At the ML-r2SCAN level, MoScSbO6 [Pbca, No. 61] (remark: without LO-TO splitting) shows a highest Γ-point phonon frequency of 909 cm^-1.
At the ML-r2SCAN+rVV10 level, a (02-21)-oriented surface of U2SbTe [R-3m, No. 166] shows a work function Φ of 3.67 eV.
At the ML-r2SCAN level, RbPaN2 [R-3m] shows a hole effective mass of 1.11 m0.
According to ML-r2SCAN, Mo2As [P-31m, No. 162] has a ρ(300 K) of 94 μΩ cm.